{"formula": "BaAg2Zn4", "sg": "R-3m, no. 166", "xc": "ML-r²SCAN", "T_vis of a 10 nm film [%]": 31}
{"formula": "VW2CoB3", "sg": "Cmcm", "xc": "ML-r²SCAN", "T_vis of a 10 nm film [%]": 19}